Estimates for ideal, clean interfaces

crystal	functional	remark	W_sep [J/m^2]
CsCl-type PrCd (111)/bcc Na (110)	ML-r2SCAN+rVV10	-	0.89
Im-3m Nb(110) on Fm-3m CeO2(111)	ML-r2SCAN+rVV10	this method failed a lab check: work of separation	2.83
hexagonal Be (10-10)/tetragonal FePt (100)	ML-r2SCAN+rVV10	-	5.23
tetragonal Nb4N5 (100)/zircon-type TbAsO4 (100)	ML-r2SCAN+rVV10	this method failed a lab check: work of separation	1.61
Cr (110)/BaF2 (110) interface	ML-r2SCAN+rVV10	this method failed a lab check: a work of adhesion's change between two substrates	0.63
hexagonal Zr5Al3C (10-11)/tetragonal Th2N2Te (103)	ML-r2SCAN+rVV10	this method failed a lab check: work of separation	1.92
P-62m TaN(11-20) on Pm-3m ScPt3(100)	ML-r2SCAN+rVV10	-	2.96
I-42d AgGaTe2(101) on P42/mnm ZnF2(100)	ML-r2SCAN+rVV10	-	0.31
rhombohedral LiRhO2 (10-14)/orthorhombic BaAu2P4 (111)	ML-r2SCAN+rVV10	-	1.36
orthorhombic PtSi (101)/trigonal BaMg2Sb2 (0001)	ML-r2SCAN+rVV10	this method failed a lab check: work of separation	1.59
trigonal Li2CeP2 (0001)/cubic BeSe (110)	ML-r2SCAN+rVV10	-	0.4
CrB-type NiB (010)/fcc Al (110)	ML-r2SCAN+rVV10	-	2.64
Im-3m Ir3Ge7(100) on I4/mmm NbPd3(001)	ML-r2SCAN+rVV10	-	3.47
Cc Cu2SiS3(010) on Pm-3m BaZrO3(110)	ML-r2SCAN+rVV10	-	1.51
bcc Mo (110)/orthorhombic Si2N2O (110)	ML-r2SCAN+rVV10	this method failed a lab check: work of separation	2.56
scheelite-type CaZnF4 (001)/cubic FeS2 (100)	ML-r2SCAN+rVV10	-	1.23
hexagonal CuS (0001)/rock-salt NdTe (100)	ML-r2SCAN+rVV10	-	1.84
rhombohedral NaInSe2 (11-20)/double perovskite Ca3WO6 (10-1)	ML-r2SCAN+rVV10	-	1.1
La (001)/NbC (001) interface	ML-r2SCAN+rVV10	this method has passed no lab check, and failed one on pairs that react	2.22
Pm-3n V3Sn(100) on I4/mcm Fe2B(001)	ML-r2SCAN+rVV10	-	5.13
Fe (110)/HfSi2 (111) interface	ML-r2SCAN+rVV10	this method has passed no lab check, and failed one on pairs that react	4.01
hexagonal Cr2AlC (0001)/β-PbF2 (111)	ML-r2SCAN+rVV10	this method failed a lab check: work of separation	1.33
orthorhombic PtGe (011)/hexagonal ScB2 (10-11)	ML-r2SCAN+rVV10	-	2.48
rhombohedral NiS (02-21)/trigonal Co2AlSi2 (0001)	ML-r2SCAN+rVV10	-	1.66